{"compound": "tetragonal B4 Ni4 Ta1", "space_group": "P42/n", "system": "(100) surface plane", "method": "ML-r2SCAN meta-GGA", "surface energy [J/m²]": 2.41}
{"compound": "monoclinic Cs1 Rh5 Se8", "space_group": "C2/m", "system": "(001) surface plane", "method": "ML-r2SCAN meta-GGA", "surface energy [J/m²]": 0.33}